ML-r2SCAN+rVV10 gives B2TeS2 (C2/c) an estimated energy band gap of 1.31 eV.